Estimates from a network trained on simulations (not first-principles results).

[ML-r2SCAN+U] Rb₄Fe₄Co₂OF₁₆ in P4₂/nmc, no. 137: zone-center wavenumber ν_LO of the highest longitudinal mode = 616 cm^-1
[ML-r2SCAN shifted to the HSE06 gap] EuAs5O14 in P21/c: photovoltaic efficiency limit of a 0.5 μm film from direct optical transitions = 1.4 %
[ML-r2SCAN+rVV10 and r2SCAN] AgAuGeSe₃ in Cc, no. 9: electron Fröhlich coupling constant = 0.329
[ML-r2SCAN+rVV10 and r2SCAN] GeS₂ (germanium disulfide) in P3̄m1, no. 164: electron Fröhlich coupling constant = 0.81